Estimates, from a fitted model

For each compound: ML-estimated band gap [electron-volts]; ML-estimated total thermal conductivity [W/(m K)]
K5.94Rb0.06MnO4: 1.98, 1.67
Tl0.3Al0.7AgW2O8: 2.87, 1.54
LiBiSe2: 0.21, 0.81
Ba0.4Ca0.6Te: 3.29, 2.77
CrPS3.6O0.4: 1.52, 2.83
ZrTl2Se3: 0.77, 0.62
CsSnCl2.8Br0.2: 2.63, 0.56
Li4Al4Si19: 0.79, 9.0
BaTi3Te4S6: 0.54, 1.77
Rb2Cd(MoO3)2: 1.62, 2.46
Ag2Rb2IrO4: 1.28, 1.25
LaTiAsO6: 3.69, 3.47
CuAl3P2S2 (No. 115): 2.24, 5.0
Al0.4CdFe1.6O4: 1.99, 4.95
BaLaTeO (No. 129): 2.06, 3.40
NdCuTe2: 0.88, 1.08